Properties predicted by machine learning for possibly hypothetical materials (not simulated directly)

We ran ML-r2SCAN on Tl2Bi (space group P-3m1) and found that its ρλ along the most favorable axis is 12 ×10⁻¹⁶ Ω m².